{"formula": "Dy2O3", "sg": "P21/c", "case": "(010) surface, from the bulk band edges", "xc": "ML-HSE", "remark": "4f levels left out", "VBM depth below vacuum [eV]": 5.84}
{"formula": "Lu2Te3", "sg": "R-3c", "case": "(0001) surface, from the bulk band edges", "xc": "ML-r²SCAN", "VBM depth below vacuum [eV]": 5.96}
{"formula": "(1 1 0)-oriented tetragonal HfFeSbO6 surface", "sg": "#102", "case": "from the bulk band edges", "xc": "ML-HSE", "VBM depth below vacuum [eV]": 8.74}
{"formula": "(11-20)-oriented hexagonal ReMg3H7 surface", "sg": "#194", "case": "from the bulk band edges", "xc": "ML-r²SCAN", "VBM depth below vacuum [eV]": 5.00}